NaNbO3 (sodium niobate) in I41, No. 80 by ML-r²SCAN -> r2SCAN-BTE orientationally averaged lattice thermal conductivity at 300 K in the isotopically pure limit 2.31 W/m-K
PuGeS glass (atomic ratio Pu:Ge:S = 17:30:53) by ML-r²SCAN (remark: a learned potential made the glass) -> static dielectric constant ε_0 16.5
Cr2GeS4 in Fd-3m, (100) surface by ML-r²SCAN -> vacuum work function 4.97 eV
NaLiTa2O4 in P-3m1 by ML-r²SCAN (remark: without LO-TO splitting) -> top zone-centre optical mode 699 cm-1
(110) Al4V3Cu3Ni surface in Pna21, No. 33 by an ML model of the study of adsorption in HSE06+D4 (starting from r²SCAN's structures) -> HSE06-D4 E_ad of H -0.90 eV
SnSiSe glass (atomic ratio Sn:Si:Se = 3:43:54) by ML-r²SCAN+rVV10 (remark: a learned potential made the glass) -> density (d) 3.37 g/cm³
SnSi2S6 in C2/c, No. 15, sulfur-site vacancy, defect formation energy minimized over growth conditions by ML-r²SCAN+rVV10 with HSE06 band edges (remark: further charges may be stable) -> formation energy ΔE_f with the Fermi level at the center of the bandgap 1.07 eV
Ru7C in P-6m2, C and Ru on each other's sites, charge: 0 by ML-r²SCAN -> formation energy of a close antisite pair 5.52 eV
FrCs3O2F10 in Pbca by ML-r²SCAN -> ε_s 7.0
SrGa2O4 (strontium gallate) in P21/c, No. 14, scandium-for-gallium substitution by an ML model of the study of a defect (r²SCAN, against HSE06's band edges) (remark: further charges may be stable) -> energy of formation of the defect with the Fermi energy at the gap centre, in the growth limit that favours it 0.67 eV
InO in Pm-3m by ML-r²SCAN+rVV10 -> elastic shear modulus 17.3 GPa
Cr4Mo2O9 in P-3c1, No. 165 by ML-r²SCAN+U -> K_0 223 GPa